Estimates, from a fitted model

For each compound: ML-estimated formation enthalpy [eV/atom]; ML-estimated shear modulus [GPa]; ML-estimated Debye temperature θ_D [K]
EuLuO3 (europium lutetium oxide) -3.71 73 378
GaCaAsO -1.78 37.8 343
FeH2 (iron hydride) 0.00 71 640
BaMn2O2 (barium manganese oxide) (I41/amd, no. 141) -2.00 44.5 336
GeH2O3 -1.49 33.8 473
Sr2SmNbO6 (strontium samarium niobium oxide) -3.37 67 428
GeAg2F6 -2.02 11.0 203
Pb2Mo 0.21 29.6 166